Estimates, from a fitted model

Columns: ML-estimated elastic constant c33 [GPa]; ML-estimated enthalpy of formation [eV/atom]; ML-estimated volume per atom V₀ [Å³ per atom]
Tm3Cr3Ga2Si 148 -0.50 18.57
Sr(HO)2 35.5 -2.01 11.96
B2WO6 77 -2.36 11.64
Mg3NiI8 26.2 -0.98 33.2
Eu4FeNO9 196 -2.72 13.39
Ca6InN5 154 -0.91 17.59
Zr2Si7 264 -0.49 16.38
Si0.95Sb0.05 147 -0.01 20.9